CsNdS$_2$ (R$\bar{3}$m, rhombohedral); ML-r²SCAN and r²SCAN+rVV10; max. polar LO freq. 282 1/cm
KTa(PO$_4$)$_2$ (C2/m, monoclinic); ML-r2SCAN; max. polar LO freq. 1286 1/cm
Rb9Zn7RhBr21F8 (Pm-3m); ML-r2SCAN; max. polar LO freq. 381 1/cm
AlGaW2O8 (P2/c); ML-r²SCAN+U and HSE06; max. polar LO freq. 877 1/cm
NaLaSe$_2$ (R$\bar{3}$m, rhombohedral); ML-r²SCAN and r²SCAN+rVV10; max. polar LO freq. 218 1/cm
AgMg$_2$ScSe$_4$ (I$\bar{4}$2m, tetragonal); ML-r²SCAN and r²SCAN+rVV10; max. polar LO freq. 345 1/cm
pyrochlore Lu$_2$Ru$_2$O$_7$; ML-PBEsol+U; max. polar LO freq. 699 1/cm
AgPdF4 (C2/m); ML-r²SCAN+U and HSE06; max. polar LO freq. 569 1/cm
Ni$_3$Cr$_2$O$_6$ (C2/m, monoclinic); ML-r²SCAN+U and HSE06; max. polar LO freq. 679 1/cm
CaSiAs$_2$S$_6$ (P2$_1$/c, monoclinic); ML-r²SCAN and r²SCAN+rVV10; max. polar LO freq. 563 1/cm
Fe$_3$MnSe$_4$ (P$\bar{4}$3m, cubic); ML-r²SCAN+U and PBEsol+U; max. polar LO freq. 269 1/cm
LaInCF$_2$ (P3m1, trigonal); ML-r2SCAN; max. polar LO freq. 621 1/cm
Y3PO3 (C2/m); ML-r2SCAN; max. polar LO freq. 617 1/cm
BiY$_3$Sc$_4$O$_{12}$ (Pm, monoclinic); ML-r2SCAN; max. polar LO freq. 696 1/cm
Sr4Ca6Zn5As10 (Pmm2); ML-r²SCAN and r²SCAN+rVV10; max. polar LO freq. 262 1/cm
barium copper niobate (Ba$_3$CuNb$_2$O$_9$) (P$\bar{3}$m1, trigonal); ML-r2SCAN; max. polar LO freq. 760 1/cm